Q: What does ML-DFT (r2SCAN) give for Na₃Hf₅Ni₂Au₁₀ (1 1 1) (P2₁3)?
A: The surface energy γ is 1.16 J/m².

Task: estimate the ML-HSEsol result for PaIrS4 (Cccm).
Answer: predicted bandgap energy 1.52 eV

Q: What does ML-r²SCAN+rVV10 with HSE06 band edges give for the Na self-interstitial (Naᵢ) in K₃Rb₃Na₂S₄ (P1) (in the growth regime where the defect forms most readily) (remark: further charges may be stable)?
A: The formation energy with the Fermi level at midgap is -0.19 eV.

Q: What does ML-r²SCAN+rVV10 give for a-Ta₀.₂₇Zr₀.₁₂Se₀.₆₁ (remark: a learned potential made the glass)?
A: The density ρ is 7.47 g cm⁻³.

Q: What does ML-r²SCAN+rVV10 with HSE06 band edges give for W(111)/ML arsenene (remark: this method failed a lab check)?
A: The φBn is 1.19 eV.

Q: What does ML-DFT (r2SCAN) give for Na2LaAcO4 (P2/m)?
A: The predicted bandgap energy is 3.73 eV.

Q: What does ML-DFT (r2SCAN) give for Cd solute in Mo at 650 K?
A: The free energy change per solute atom on segregation from the bulk to grain boundaries is -1.00 eV.

Task: estimate the ML-r²SCAN+rVV10 with HSE06 band edges result for Rh(001) on Sr-ended SrHfO3(101) (orthorhombic perovskite structure).
Answer: φBn 2.73 eV

Q: What does ML-DFT (r2SCAN) give for Ca₂Zn₃GaAgSn₃ (P3m1)?
A: The unscreened plasma frequency is 3.13 eV.

Task: estimate the ML-r²SCAN+rVV10 result for monolayer BiOBr on As(0001).
Answer: unrelaxed work of adhesion 0.24 J/m²

Task: estimate the ML-r²SCAN+rVV10 result for 90.1HfO2·6B2O3·3.8Al2O3 glass (remark: a learned potential made the glass).
Answer: formation energy per atom (E_form) -3.59 eV/atom

Q: What does ML-DFT (r2SCAN) give for Be solute in Ni at 750 K?
A: The free energy change per solute atom on segregation from the bulk to grain boundaries is -0.38 eV.